A fitted model's guesses for real and hypothetical materials (not first-principles results).

ML-r2SCAN+rVV10 run on GaInBa2S5 (100) (Cmc2_1, #36), from the bulk band edges finished: valence band maximum below the vacuum level = 5.27 eV
ML-r2SCAN+rVV10 run on VS2/ML Bi2Se3 junction finished: work of separation without relaxation = 0.27 J/m²
ML-r2SCAN meta-GGA run on Bi4Sb3S (C2/m), (001) surface finished: work function Φ = 4.17 eV
ML-r2SCAN meta-GGA run on Co5Hf2B4 (Fmmm, #69) finished: formation energy per atom = -0.46 eV/atom
ML-r2SCAN meta-GGA run on Mg6Y2La (P6/mmm, #191), neutral V_Mg defect, Mg-rich finished: defect formation enthalpy ΔHf = 1.14 eV
ML-HSE06 + spin-orbit coupling run on junction between In0.5Ga0.5Sb and In0.0625Al0.625Ga0.3125Sb on a (001) InAs substrate (remark: this method failed a lab check) finished: CBO (second layer − the first layer) = 0.53 eV
ML-r2SCAN meta-GGA run on Co16Ti7Zr6 (Cmce, #64), neutral V_Ti defect, Ti-rich finished: defect formation enthalpy ΔHf = 2.42 eV
ML-r2SCAN meta-GGA run on SrV6O11 (Ama2), at 300 K finished: isotope-pure lattice thermal conductivity (LTC) = 5.2 W/m·K